1. BaAu$_2$P$_4$ (001) with a MnO$_2$ (100) overlayer: ML-r²SCAN+rVV10 with HSE06 band edges valence band lineup (MnO$_2$ measured from BaAu$_2$P$_4$) -1.38 eV
2. Ca$_2$Si (001) with a rhombohedral LaAlO$_3$ (01$\bar{1}$2) overlayer: ML-r²SCAN+rVV10 with HSE06 band edges valence band lineup (LaAlO$_3$ measured from Ca$_2$Si) -3.71 eV
3. cubic ZnS (110) with an InP (100) overlayer: ML-r²SCAN+rVV10 with HSE06 band edges valence band lineup (InP measured from ZnS) 0.93 eV
4. SnSe (100) [Pnma] with a MgMoO$_4$ (010) overlayer: ML-r²SCAN+rVV10 with HSE06 band edges valence band lineup (MgMoO$_4$ measured from SnSe) -3.40 eV
5. AuAlSe$_2$ (101) [I$\bar{4}$2d] with a PbS (110) overlayer: ML-r²SCAN+rVV10 with HSE06 band edges valence band lineup (PbS measured from AuAlSe$_2$) 0.32 eV
6. BaO (100) with an ε-GaSe (0001) overlayer: ML-r²SCAN+rVV10 with HSE06 band edges valence band lineup (GaSe measured from BaO) -0.71 eV
7. rhombohedral Ga$_2$O$_3$ (01$\bar{1}$2) with an InS (010) overlayer: ML-r²SCAN+rVV10 with HSE06 band edges valence band lineup (InS measured from Ga$_2$O$_3$) 2.65 eV
8. SnO$_2$ (100) with a MnO$_2$ (100) overlayer: ML-r²SCAN+rVV10 with HSE06 band edges valence band lineup (MnO$_2$ measured from SnO$_2$) 0.75 eV
9. P6222 CrSi2(10-10) on R3m InSe(0001): ML-r²SCAN+rVV10 with HSE06 band edges valence band lineup (CrSi$_2$ measured from InSe) 0.65 eV
10. LiAlSi (110) with a Li$_2$O (111) overlayer: ML-r²SCAN+rVV10 with HSE06 band edges valence band lineup (Li$_2$O measured from LiAlSi) -2.79 eV
11. ZnAl$_2$S$_4$ (110) with a hexagonal MoTe$_2$ (0001) overlayer: ML-r²SCAN+rVV10 with HSE06 band edges valence band lineup (MoTe$_2$ measured from ZnAl$_2$S$_4$) 2.00 eV
12. MgSe (100) with a Xe (111) overlayer: ML-r²SCAN+rVV10 with HSE06 band edges valence band lineup (Xe measured from MgSe) -2.87 eV
13. Mg$_2$V$_2$O$_7$ (001) with a Mg$_2$NF (001) overlayer: ML-r²SCAN+rVV10 with HSE06 band edges valence band lineup (Mg$_2$NF measured from Mg$_2$V$_2$O$_7$) 2.44 eV
14. F-43m ZnTe(110) on Aem2 Bi2TeO5(100): ML-r²SCAN+rVV10 with HSE06 band edges valence band lineup (ZnTe measured from Bi$_2$TeO$_5$) 1.84 eV
15. InN (11$\bar{2}$0) with an InS (100) overlayer, coincidence cell 2: ML-r²SCAN+rVV10 with HSE06 band edges valence band lineup (InS measured from InN) -0.19 eV
16. RbH (100) with a ZnTe (100) overlayer: ML-r²SCAN+rVV10 with HSE06 band edges valence band lineup (ZnTe measured from RbH) 1.53 eV